Y₃₃Al₂₇Zn₂Au₁₄ [R32]
functional: ML-r2SCAN
free-carrier plasma frequency: 1.70 eV